Machine-learning estimates, not calculations

{"compound": "fcc Au(111)/CsCl-type TmTl(111) stack", "method": "estimated r²SCAN+rVV10", "work of separation [J/m²]": 2.6}
{"compound": "cubic Ni₃Ge(111)/fcc Ni(111) stack", "method": "estimated r²SCAN+rVV10", "work of separation [J/m²]": 4.49}
{"compound": "tetragonal CuAl₂(101)/hexagonal Hf₅Si₃(10-11) stack", "method": "estimated r²SCAN+rVV10", "work of separation [J/m²]": 3.62}
{"compound": "hexagonal Zr(10-11)/cubic CdSe(100) stack", "method": "estimated r²SCAN+rVV10", "remark": "this method failed a lab check: work of separation", "work of separation [J/m²]": 2.48}
{"compound": "P4/mmm CoPt(001) on F-43m CdSe(100)", "method": "estimated r²SCAN+rVV10", "remark": "this method failed a lab check: work of separation", "work of separation [J/m²]": 2.24}
{"compound": "Fm-3m TaN(100) on P63/mmc Nb4AlC3(0001)", "method": "estimated r²SCAN+rVV10", "work of separation [J/m²]": 3.65}
{"compound": "Fm-3m LaH2(110) on Fm-3m Al(110)", "method": "estimated r²SCAN+rVV10", "work of separation [J/m²]": 1.44}
{"compound": "trigonal HfTe₂(0001)/tetragonal RbAgO(110) stack", "method": "estimated r²SCAN+rVV10", "remark": "this method failed a lab check: work of separation", "work of separation [J/m²]": 0.36}
{"compound": "WC-type MoP(0001)/cubic VH₂(111) stack", "method": "estimated r²SCAN+rVV10", "work of separation [J/m²]": 4.16}
{"compound": "antifluorite Ir₂P(111)/orthorhombic Pt₃Ge₂(100) stack", "method": "estimated r²SCAN+rVV10", "work of separation [J/m²]": 3.44}
{"compound": "Fd-3m SrPd2(110) on I41/a BaMoO4(001)", "method": "estimated r²SCAN+rVV10", "remark": "this method failed a lab check: work of separation", "work of separation [J/m²]": 0.86}
{"compound": "hexagonal Ti₂AlC(0001)/zinc-blende ZnTe(100) stack", "method": "estimated r²SCAN+rVV10", "remark": "this method failed a lab check: work of separation", "work of separation [J/m²]": 2.47}
{"compound": "C40 TaGe₂(0001)/hexagonal CuS(0001) stack", "method": "estimated r²SCAN+rVV10", "work of separation [J/m²]": 1.77}
{"compound": "hexagonal NiSb(10-11)/orthorhombic Na₂PtO₂(011) stack", "method": "estimated r²SCAN+rVV10", "remark": "this method failed a lab check: work of separation", "work of separation [J/m²]": 0.94}
{"compound": "P-3m1 MgCl2(0001) on Pa-3 MgSe2(110)", "method": "estimated r²SCAN+rVV10", "work of separation [J/m²]": 0.16}
{"compound": "tetragonal PdHg(101)/perovskite NdRhO₃(011) stack", "method": "estimated r²SCAN+rVV10", "remark": "this method failed a lab check: work of separation", "work of separation [J/m²]": 1.66}
{"compound": "hexagonal Ti(0001)/monoclinic CaGa₄O₇(20-1) stack", "method": "estimated r²SCAN+rVV10", "remark": "this method failed a lab check: work of separation", "work of separation [J/m²]": 3.78}
{"compound": "P63/mmc InSe(0001) on I-42d SiO2(001)", "method": "estimated r²SCAN+rVV10", "work of separation [J/m²]": 0.43}
{"compound": "P63/mmc BN(0001) on P-3m1 HfSe2(0001)", "method": "estimated r²SCAN+rVV10", "work of separation [J/m²]": 0.33}
{"compound": "Pm-3m YAg(100) on Fm-3m NbN(100)", "method": "estimated r²SCAN+rVV10", "work of separation [J/m²]": 2.82}
{"compound": "La(111)/brookite-type TiO₂(001) stack", "method": "estimated r²SCAN+rVV10", "remark": "this method failed a lab check: a work of adhesion's change between two substrates", "work of separation [J/m²]": 2.14}
{"compound": "β-WP₂(010)/orthorhombic GeF₂(101) stack", "method": "estimated r²SCAN+rVV10", "remark": "this method failed a lab check: work of separation", "work of separation [J/m²]": 0.4}
{"compound": "cubic HfN(100)/hexagonal WN(10-10) stack", "method": "estimated r²SCAN+rVV10", "work of separation [J/m²]": 2.76}
{"compound": "CsCl-type NdZn(100)/rhombohedral Sb₂TeSe₂(0001) stack", "method": "estimated r²SCAN+rVV10", "remark": "this method failed a lab check: work of separation", "work of separation [J/m²]": 2.04}